Machine-learning estimates, not calculations

Formula; Symmetry; System; Method; Remark; Result
bixbyite indium oxide; -; substitutional P impurity at the O site complexed with a substitutional Ge impurity at the In site (P_O–Ge_In); estimated HSE06 hybrid DFT; -; complex binding energy for E_F = E_v + E_g/2 (isolated defects minus complex) -0.11 eV
C; Fd-3m; O on C's site next to W on C's site; surrogate HSE06 hybrid DFT; -; complex binding energy for O_C^{0} + W_C^{2+} ⇌ (O_C-W_C)^{2+} (isolated defects minus complex) 3.56 eV
rhombohedral perovskite lanthanum aluminate; -; substitutional C impurity at the La site complexed with a substitutional Ba impurity at the La site (C_La–Ba_La); ML-estimated HSE06 hybrid DFT; -; complex binding energy for neutral defects (isolated defects minus complex) 4.03 eV
m-hafnium oxide; -; interstitial Li atom complexed with an interstitial H atom (Li_i–H_i); ML-predicted HSE06 hybrid DFT; shallow levels aren't counted; (2+/0) level relative to the valence band maximum 3.71 eV
wurtzite AlN; P63mc; interstitial Cl next to interstitial H; ML-estimated HSE06 hybrid DFT; -; complex binding energy for n-type limit, E_F = E_c (isolated defects minus complex) -0.03 eV
zinc oxide (ZnO); -; substitutional Nb impurity at the Zn site complexed with a substitutional Na impurity at the Zn site (Nb_Zn–Na_Zn); ML-HSE06 hybrid DFT; -; complex binding energy for Na_Zn^{1-} + Nb_Zn^{1+} ⇌ (Na_Zn-Nb_Zn)^{0} (isolated defects minus complex) 0.58 eV
lanthanum oxide (La2O3); P-3m1; Ni diffusing interstitially, hexagonal, singly positive; surrogate r2SCAN meta-GGA; -; migration barrier 0.67 eV
zinc-blende InP; F-43m; Re on In's site next to Zn on In's site; estimated HSE06 hybrid DFT; -; complex binding energy for neutral defects (isolated defects minus complex) 1.35 eV
alpha-alumina; -; interstitial Li atom complexed with a substitutional As impurity at the O site (Li_i–As_O); ML-predicted HSE06 hybrid DFT; -; complex binding energy for As_O^{3+} + Li_i^{1+} ⇌ (As_O-Li_i)^{4+} (isolated defects minus complex) -0.63 eV
tetragonal germanium dioxide; -; Ge vacancy complexed with a substitutional Br impurity at the O site (V_Ge–Br_O); ML-estimated HSE06 hybrid DFT; -; complex binding energy for Br_O^{2+} + V_Ge^{0} ⇌ (Br_O-V_Ge)^{2+} (isolated defects minus complex) 3.72 eV
2H-tungsten disulfide; P6_3/mmc; interstitial F atom complexed with a substitutional Al impurity at the W site (F_i–Al_W); estimated HSE06 hybrid DFT; -; complex binding energy for Al_W^{1-} + F_i^{1-} ⇌ (Al_W-F_i)^{2-} (isolated defects minus complex) -0.12 eV
zirconia (ZrO2); P4_2/nmc; vanadium diffusing interstitially, tetragonal, singly positive; ML-predicted r2SCAN meta-GGA; -; migration barrier 2.16 eV